Estimates, from a fitted model

ML-estimated band gap [eV]
Nb1 S3 Tl1, 0.87
K2ScPdBr9, 1.68
Ga0.4B0.6N, 4.99
Cd0.2Zn0.8Cl2, 5.69
CsSrAsS4 (Pnma), 2.84
ordered Al0.5Ga0.5Sb, 1.20
Be1 Li3 O28 P9 Sr3, 8.13
InP0.9Sb0.1, 1.12
Ga2 Li2 Se6 Si1, 3.11
Al2 Cd1 Se3 Te1, 2.79
O3 Tm1, 4.22
Al2 Ge3 Mn2 O9, 3.61
Cd0.25Ga4S7Pb0.75, 2.97
Br6Sn4Se, 2.47
Ca3Si0.18Ge0.82O, 0.82
Nd0.02Ti0.98O2, 3.20
Cu2 Mg1 O10 S1 Si2, 3.23
Li1 S2 Yb1, 2.70
Fe1.18Al0.82O3, 2.19
Sn2SbS1.74I3O0.26, 1.58
Si0.53Ge0.47, 1.02
Ca2PrNbO6, 3.87
Mn2OsS6, 1.09
SnH12Se2C4Cl4, 3.30
Gd2.98Y0.02Fe5O12, 2.05
C6H4HgBr2N3, 3.06
CuPb0.5Sn0.5Ge2O6, 2.61
Al1 Mg1 S7 Sm3, 2.85
Gd2 O4 Zn1, 4.64
Sr3Ce0.02Tb0.98RhO6, 2.41
Bi2 Co1 Mn2 O8, 1.48
K0.25Cs0.75FeS2, 1.30